Approximate values from a learned model (not first-principles results)

Within ML-r2SCAN+rVV10, Te-P-Sr glass (22 at.% P and 18 at.% Sr, balance Te) (remark: a learned potential made the glass) is found to have a Young's modulus E of 22.4 GPa. Within ML-r2SCAN, Nb3Si in Pm-3n is found to have a mean linear CTE at 300 K of 7.3 ppm/K. Within ML-r2SCAN, cubic sodium thiophosphate is found to have a static dielectric constant κ of 11.2. Within ML-r2SCAN+rVV10, CaSeAs in P6_3/mmc is found to have a bulk modulus K of 50.7 GPa. Within ML-r2SCAN, Si20.2Ta14.6O41.7N23.5 glass (remark: a learned potential made the glass) is found to have a formation energy of -2.14 eV/atom. Within ML-r2SCAN+rVV10, RbBiMo2O8 in P-3m1 is found to have a predicted energy gap of 3.80 eV. A (103) slab of In8Al in I4/mmm was studied in ML-r2SCAN, where its specific surface energy equals 0.36 J/m2. Within ML-r2SCAN with HSE06 band edges, V(Ca) in Ca3YAs3 in P2_13 (defect formation energy minimized over growth conditions) (remark: further charges may be stable) is found to have an E_form (E_F at midgap) of 0.76 eV. Within ML-r2SCAN+rVV10, CoZn3 in P42/mnm is found to have a shear elastic modulus of 54 GPa. Zn0.3125Cd0.6875Se/InP0.6875Sb0.3125 on GaAs(110) was studied in ML-HSE06 + spin-orbit coupling (remark: this method failed a lab check), where its hole barrier from the first layer into the second layer equals -1.18 eV. Ca2SnSiO4F2 in P-1 was studied in ML-r2SCAN+rVV10, where its shear elastic modulus equals 31.7 GPa. HgS/In0.4375Al0.4375Ga0.125P on InP(001) was studied in ML-HSE06 + spin-orbit coupling (remark: this method failed a lab check), where its electron barrier from the first layer into the second layer equals 1.23 eV. Within ML-r2SCAN and r2SCAN+rVV10, TmOF in P2_1 is found to have a static dielectric constant κ of 11.3. Within an ML model of a learned potential, amorphous Si89Mg7Cr4 oxynitride with 24% N is found to have a ρ of 2.55 g/cm³. Rb3NaAu2P2 in P1 was studied in ML-r2SCAN+rVV10, where its shear elastic modulus equals 10.5 GPa. CaTiO3/K0.5Na0.5TaO3 on LSAT(001) was studied in an ML model of a dielectric-dependent hybrid + spin-orbit coupling (remark: this method failed a lab check), where its electron barrier from the first layer into the second layer equals -0.11 eV.